Crystal; Functional; Remark; Valence offset (film less substrate) [eV]
KCl(100) on top of BaAgP(10-10); ML-r2SCAN+rVV10 with HSE06 band edges; -; -4.82
BaI2(100) on top of InF3(01-12); ML-r2SCAN+rVV10 with HSE06 band edges; -; 4.42
Fm-3m MgO(100) on I23 Bi12GeO20(110); ML-r2SCAN+rVV10 with HSE06 band edges; -; -0.18
Y2SiO5(11-1) on top of ZnP2(001); ML-r2SCAN+rVV10 with HSE06 band edges; -; -2.82
cubic ZnS(100) on top of AlAs(100); ML-r2SCAN+rVV10 with HSE06 band edges; -; -0.86
I-4 ZnIn2Te4(100) on Cmcm La3TaO7(110); ML-r2SCAN+rVV10 with HSE06 band edges; -; 1.23
HfGeO4(112) on top of CuInS2(101); ML-r2SCAN+rVV10 with HSE06 band edges; -; -2.97
P-3m1 Cs2PtC2(10-10) on I4/mmm K2HgO2(001); ML-r2SCAN+rVV10 with HSE06 band edges; -; 2.11
CaS(100) on top of BaHfN2(001); ML-r2SCAN+rVV10 with HSE06 band edges; -; -0.88
TeO2(101) on top of Al4SiC4(10-10); ML-r2SCAN+rVV10 with HSE06 band edges; -; -1.90
CaCd2Sb2(10-11) on top of Gd3GaO6(110); ML-r2SCAN+rVV10 with HSE06 band edges; 4f levels left out; 3.43
P63mc AlN(11-20) on Fm-3m NaF(100); ML-r2SCAN+rVV10 with HSE06 band edges; -; 4.79
In2Ge2O7(010) on top of Al5C3N(0001); ML-r2SCAN+rVV10 with HSE06 band edges; -; -2.95
ZnGeP2(110) on top of HgF2(110); ML-r2SCAN+rVV10 with HSE06 band edges; -; 2.30
AlF3(0001) on top of Y3Al5O12(110); ML-r2SCAN+rVV10 with HSE06 band edges; -; -3.77
CuBr(110) on top of HfS2(0001); ML-r2SCAN+rVV10 with HSE06 band edges; -; 0.85